Values estimated by a neural network for materials that may not exist

crystal; functional; remark; result
ZnxMg1−xSe (x = 0.8125)–HgxMg1−xS (x = 0.25) heterointerface grown on GaAs(001); ML-HSE06 with spin–orbit coupling; this method failed a lab check; conduction band discontinuity ΔEc (positive if higher in Hg0.25Mg0.75S) -0.42 eV
GaAs–InxGa1−xP (x = 0.125) heterointerface grown on GaAs(001); ML-HSE06 with spin–orbit coupling; this method failed a lab check; conduction band discontinuity ΔEc (positive if higher in In0.125Ga0.875P) 0.14 eV